However they are worded, all statements below give machine-learned estimates of the named method's results, not calculations or measurements. Some random noise has been added.

When TiN (001) deposited over Mg impurities at 1.2e15 cm⁻² on ilmenite-type MgTiO3 (10-14) (remark: this method failed a lab check: a work of adhesion's change between two substrates) is treated with ML-estimated r²SCAN+rVV10, the relaxed separation work is 1.00 J m⁻².
For reference, the ML-estimated r²SCAN separation energy per unit area (after relaxation, impurity kept on the side that minimizes the energy) for Cu (111) on M′-fergusonite-type YTaO4 (010) with B at 11.2 atoms per nm² between them (remark: not checked against measurements) is 0.69 J m⁻².
Next is the Rh (001)/bixbyite-type Sc2O3 (110) boundary decorated with 2.9 atoms of Cl per square nanometre (remark: not checked against measurements), where ML-estimated r²SCAN puts the work of separation at about 0.2 J m⁻².
ML-estimated r²SCAN | Ti-ended Mn5Si3-type Ti5Si3 (0001) covered first with 1.3e15 atoms/cm² of F and then with Sn (100) (remark: not checked against measurements) | work of separation | 0.0 J m⁻²
Here the relaxed separation work for Li (110) bonded to wurtzite-type ZnO (10-10) with 0.42 ML of H in between (remark: this method failed a lab check: a work of adhesion's change between two substrates) is given by ML-estimated r²SCAN+rVV10 as 1.74 J m⁻².
For reference, the ML-estimated r²SCAN+rVV10 work of separation (relaxed, with the impurity staying on whichever surface gives the lower energy) for Nb-ended aluminium diboride-type NbB2 (0001) coated with Al (111), with a sheet density of 1.0e15 O atoms per cm² at the boundary (remark: this method has passed no lab check, and failed one on pairs that react) is 2.2 J m⁻².
As for the Cu (001)/shcherbinaite-type V2O5 (001) stack with 7.3 atoms/nm² of Ti between the layers (remark: not checked against measurements), the work of separation (relaxed separated slabs minus the joined interface, per unit area, with the impurity on its preferred side) with ML-estimated r²SCAN comes out at 1.5 J m⁻².
Our ML-estimated r²SCAN+rVV10 estimate of the work of adhesion (energy per area to part the interface into relaxed surfaces, leaving the impurity where the energy is lower) for a film of Rh (111) on rutile-type MgF2 (101) with Cl at a dose of 4.9e14 cm^-2 at the interface (remark: this method failed a lab check: a work of adhesion's change between two substrates) is 0.31 J m⁻².
For a system consisting of the Rh (001)/rutile-type SnO2 (110) stack with a sheet density of 9.3e14 Mg atoms per cm² between the layers (remark: this method failed a lab check: a work of adhesion's change between two substrates), the ML-estimated r²SCAN+rVV10 impurity-modified work of separation is 2.64 J m⁻².
System: TiN (001) on MnP-type PtSi (011) with a sheet density of 2.6e14 S atoms per cm² where the two meet (remark: not checked against measurements); functional: ML-estimated r²SCAN; relaxed separation work: 0.36 J m⁻².
If you need the work of separation for the Sn (100)/Co2Si-type Ni2Si (210) boundary decorated with N at 13.7 atoms per nm² (remark: not checked against measurements), ML-estimated r²SCAN gives about 0.6 J m⁻².
Within ML-estimated r²SCAN+rVV10, the relaxed separation work for Sn (100) bonded to anti-anatase-type Mo2N (101) with H at a dose of 1.0e15 cm^-2 in between (remark: this method has passed no lab check, and failed one on pairs that react) comes to about 1.26 J m⁻².
Note that the ML-estimated r²SCAN+rVV10 work of adhesion (energy per area to part the interface into relaxed surfaces, leaving the impurity where the energy is lower) for the Cr (110)/FeB-type TiB (210) interface with 6.4 atoms/nm² of Cl (remark: this method has passed no lab check, and failed one on pairs that react) is 0.6 J m⁻².
With ML-estimated r²SCAN, the interfacial work of separation (both surfaces relaxed, impurity retained by the one that binds it more strongly) for Cu (001) bonded to V-ended 211 MAX-type V2AlC (0001) with 12.9 Mg atoms per square nanometre in between (remark: not checked against measurements) is about 2.7 J m⁻².
Going by ML-estimated r²SCAN+rVV10, the relaxed interfacial work of separation for Au (111) on delafossite-type PdCoO2 (01-12) with Cl at 3/4 monolayer coverage between them (remark: this method has passed no lab check, and failed one on pairs that react) should be about 1.3 J m⁻².
The short answer is that the ML-estimated r²SCAN work of separation after relaxation for N-ended TaN (11-21) (ε-TaN type) covered first with 8.6e14 B atoms per square centimetre and then with Cr (110) (remark: not checked against measurements) is 3.12 J m⁻².
